Properties predicted by machine learning for known or invented materials (not simulated directly):

Crystal; Space group; Method; Formation energy [eV/atom]
Pb2S; P4/nmm; ML-r²SCAN+rVV10; -0.35
Al3Pd2Ti3; Pmmm; ML-r²SCAN; -0.59
Ag3CrBr2Cl6; C2/m; ML-r²SCAN+U+rVV10; -0.77
AgCrS4Y2; C2/c; ML-r²SCAN+rVV10; -1.60